the tetragonal Si<sub>3</sub>Ge(112) [diamond structure (110)]/orthorhombic Rb<sub>2</sub>PtS<sub>2</sub>(011) heterojunction was studied in ML-r2SCAN+rVV10 with HSE06 band edges, where its band offset VBM(Si<sub>3</sub>Ge) − VBM(Rb<sub>2</sub>PtS<sub>2</sub>) equals 0.61 eV.